Machine-learning estimates, not calculations

Calculations on Ca(001) in contact with LiF(110) with ML-estimated r2SCAN+rVV10 (remark: this method failed a lab check: a work of adhesion's change between two substrates) yield a W_sep of 0.6 J m-2.
With ML-estimated r2SCAN+rVV10, we obtain for P63/mmc Tm(0001) on P-3m1 SnS2(0001) (remark: this method failed a lab check: work of separation) a W_sep of 3.7 J m-2.
Calculations on B2 TiRe(100)/antifluorite Mg2Si(110) with ML-estimated r2SCAN+rVV10 (remark: this method failed a lab check: work of separation) yield a W_sep of 3.1 J m-2.
Calculations on brownmillerite Ba2In2O5(100)/cubic InP(110) with ML-estimated r2SCAN+rVV10 yield a W_sep of 2.2 J m-2.
Calculations on MAX-phase V2GaC(0001)/tetragonal NiSi3P4(102) with ML-estimated r2SCAN+rVV10 (remark: this method failed a lab check: work of separation) yield a W_sep of 3.6 J m-2.
Calculations on monoclinic Ta2O5(100)/cubic GaP(110) with ML-estimated r2SCAN+rVV10 yield a W_sep of 0.4 J m-2.
With ML-estimated r2SCAN+rVV10, we obtain for Tl(0001) in contact with TeO2(101) (remark: this method failed a lab check: a work of adhesion's change between two substrates) a W_sep of 0.4 J m-2.
Calculations on rhombohedral BaSnF6(11-20)/tetragonal SrTiN2(001) with ML-estimated r2SCAN+rVV10 yield a W_sep of 0.6 J m-2.